Zn0.5625Mg0.4375Se/GaAs, strained to ZnS0.3125Se0.6875 (001) by ML-HSE06 with spin–orbit coupling (remark: this method failed a lab check) => conduction band discontinuity ΔE_c (positive if higher in the second layer) -0.1 eV
Al0.375Ga0.625As0.5Sb0.5/In0.5625Al0.25Ga0.1875As, strained to InP (001) by ML-HSE06 with spin–orbit coupling (remark: this method failed a lab check) => conduction band discontinuity ΔE_c (positive if higher in the second layer) -0.6 eV
GaAs0.5Sb0.5/Al0.875Ga0.125As, strained to GaAs (001) by ML-HSE06 with spin–orbit coupling (remark: this method failed a lab check) => conduction band discontinuity ΔE_c (positive if higher in the second layer) -0.1 eV
In0.125Al0.8125Ga0.0625N/ZnO on GaN(10−10) by ML-HSE06 with spin–orbit coupling (remark: this method failed a lab check) => conduction band discontinuity ΔE_c (positive if higher in the second layer) -0.8 eV
GaAs0.3125Sb0.6875/Al0.5625Ga0.4375As, strained to InAs (001) by ML-HSE06 with spin–orbit coupling (remark: this method failed a lab check) => conduction band discontinuity ΔE_c (positive if higher in the second layer) 0.2 eV
ZnTe/GaAs, strained to GaAs (001) by ML-HSE06 with spin–orbit coupling (remark: this method failed a lab check) => conduction band discontinuity ΔE_c (positive if higher in the second layer) -0.7 eV
Al0.125Ga0.875As0.375Sb0.625/AlAs0.75Sb0.25 on Si0.03Ge0.97(001) by ML-HSE06 with spin–orbit coupling (remark: this method failed a lab check) => conduction band discontinuity ΔE_c (positive if higher in the second layer) -0.2 eV
In0.6875Ga0.3125As/Al0.875Ga0.125Sb on InP(001) by ML-HSE06 with spin–orbit coupling (remark: this method failed a lab check) => conduction band discontinuity ΔE_c (positive if higher in the second layer) 1.0 eV
Ge/AlAs0.125P0.4375Sb0.4375, strained to InP (001) by ML-HSE06 with spin–orbit coupling (remark: this method failed a lab check) => conduction band discontinuity ΔE_c (positive if higher in the second layer) 0.3 eV
InAs0.375P0.625/Zn0.3125Mg0.6875Te, strained to InP (001) by ML-HSE06 with spin–orbit coupling (remark: this method failed a lab check) => conduction band discontinuity ΔE_c (positive if higher in the second layer) 1.2 eV
In0.4375Al0.5625As0.25Sb0.75/In0.5625Al0.4375As0.4375Sb0.5625, strained to GaSb (001) by ML-HSE06 with spin–orbit coupling (remark: this method failed a lab check) => conduction band discontinuity ΔE_c (positive if higher in the second layer) -0.3 eV
In0.9375Ga0.0625P/In0.25Al0.75As, strained to In0.25Ga0.75As (001) by ML-HSE06 with spin–orbit coupling (remark: this method failed a lab check) => conduction band discontinuity ΔE_c (positive if higher in the second layer) 0.5 eV
In0.8125Ga0.1875As/InAs0.25P0.75, strained to InP (110) by ML-HSE06 with spin–orbit coupling (remark: this method failed a lab check) => conduction band discontinuity ΔE_c (positive if higher in the second layer) 0.3 eV
In0.0625Al0.9375Sb/GaAs0.8125P0.1875, strained to AlAs0.375Sb0.625 (001) by ML-HSE06 with spin–orbit coupling (remark: this method failed a lab check) => conduction band discontinuity ΔE_c (positive if higher in the second layer) -0.8 eV
In0.75Ga0.25As/GaP0.875Sb0.125, strained to InP (001) by ML-HSE06 with spin–orbit coupling (remark: this method failed a lab check) => conduction band discontinuity ΔE_c (positive if higher in the second layer) 0.5 eV
InAs0.0625P0.9375/CdS0.625Se0.375 on MgSe(110) by ML-HSE06 with spin–orbit coupling (remark: this method failed a lab check) => conduction band discontinuity ΔE_c (positive if higher in the second layer) -0.2 eV